Estimates, from a fitted model

Columns: ML-estimated highest phonon frequency [cm⁻¹]; ML-estimated thermal conductivity [W/(m K)]; ML-estimated θ_D [K]; ML-estimated Young's modulus [GPa]; ML-estimated formation enthalpy [eV per atom]
F [Cmce]: 1100 2.34 153 8.4 -0.22
CeCu2Sb: 200 3.17 244 103 -0.59
V0.98Fe0.02O2: 780 3.37 592 190 -2.5
Hg0.86Cd0.14Te: 150 0.85 138 37.7 -0.20
TaB12: 1100 46.0 861 464 -0.16
VBMoO7: 1300 2.78 371 62 -2.2
NiC12: 1500 58 943 305 0.21
Ba2SrCrO6: 880 1.64 294 75 -2.7
CuMn(TiO3)2: 710 2.82 515 172 -2.6
KCr2F7: 620 2.42 420 85 -3.1
Fe1.04Te0.63O0.37: 510 2.72 213 58 -0.56
HgHS3: 1600 0.90 163 26.7 -0.10
Li2Sn2GeSe6: 350 1.16 195 35.5 -0.68
Zr6ClO: 430 3.51 278 129 -1.2
Rb2Mo2S2O11: 1200 1.60 248 35.8 -1.8
Mg2Pb2MnO6: 660 1.56 331 122 -2.0
LaTiRuTe6: 240 4.72 202 68 -0.8
La3Al5TiO14: 880 2.41 540 186 -3.6
Ho0.96Y0.04H3O3: 3500 2.86 415 92 -2.1
Tl2Se3 [C2/c]: 220 0.56 125 23.8 -0.23
Lu2CuSnO6: 690 3.24 388 183 -2.7
Tl2Ti0.94Sn0.06F6: 640 0.92 178 27.7 -2.8
YCr0.7Ga0.3O4: 890 4.08 457 131 -2.8
AgSe4Ti2: 290 1.34 199 53 -1.0
NbAgGe3O9: 990 1.73 384 103 -1.9
Rb2As3O8: 970 2.25 338 73 -1.7
Li4Sc2Si6Ni2O19: 1100 3.48 680 167 -2.9
Mn0.82Fe0.18CO3 [R-3c]: 1500 3.73 504 109 -1.8
Cs2ReH9: 2000 1.44 161 15.7 -0.24
La2Zn15Ge2: 240 22.9 333 119 -0.29
Sr0.04Ba0.96H2: 1000 2.65 246 43.0 -0.63
CeTeClO4 [Pc]: 790 2.37 302 82 -2.3